At the ML-r2SCAN+rVV10 level, glassy Y2O3–ZnO–Ga2O3 (50 mol% Y2O3, 33.3 mol% ZnO, 16.7 mol% Ga2O3) (remark: a learned potential made the glass) shows a density (d) of 5.23 g/cc.
At the ML-r2SCAN+rVV10 level, amorphous Si64Al13B11Y12 oxynitride with 20% N (remark: a learned potential made the glass) shows a density (d) of 2.87 g/cc.
At the ML-r2SCAN+rVV10 level, glassy Lu0.73Mg0.22B0.05O0.89N0.33 (remark: a learned potential made the glass) shows a density (d) of 8.21 g/cc.
At the ML-r2SCAN+rVV10 level, amorphous Ge14Zn8S78 (remark: a learned potential made the glass) shows a density (d) of 2.50 g/cc.
At the ML-r2SCAN+rVV10 level, glassy ZnO–Al2O3–Na2O (74.2 mol% ZnO, 14.5 mol% Al2O3, 11.3 mol% Na2O) (remark: a learned potential made the glass) shows a density (d) of 4.29 g/cc.
According to ML-r2SCAN+rVV10, glassy HfO2–Ta2O5–ZrO2 (84 mol% HfO2, 6.4 mol% Ta2O5, 9.6 mol% ZrO2) (remark: a learned potential made the glass) has a density (d) of 9.00 g/cc.
According to ML-r2SCAN+rVV10, glassy W13Ge7Te80 (at.%) (remark: a learned potential made the glass) has a density (d) of 5.95 g/cc.
At the ML-r2SCAN+rVV10 level, amorphous Ga69Ge31 oxide (remark: a learned potential made the glass) shows a density (d) of 4.91 g/cc.
According to ML-r2SCAN+rVV10, amorphous Sb30Te44S26 (remark: a learned potential made the glass) has a density (d) of 5.20 g/cc.
According to ML-r2SCAN+rVV10, glassy HfO2–P2O5–Ta2O5 (93 mol% HfO2, 4.8 mol% P2O5, 2.1 mol% Ta2O5) (remark: a learned potential made the glass) has a density (d) of 8.68 g/cc.
According to ML-r2SCAN+rVV10, glassy Li0.75Si0.18B0.07O0.39N0.3 (remark: a learned potential made the glass) has a density (d) of 2.47 g/cc.
According to ML-r2SCAN meta-GGA, melt-quenched amorphous Co62Ta8B30 (at.%) (remark: a learned potential made the glass) has a density (d) of 9.38 g/cc.